* CsSbS₂ (C2/m), neutral vacancy on the Sb sublattice, at the Sb-rich extreme: ML-r2SCAN+rVV10 E_f 2.08 eV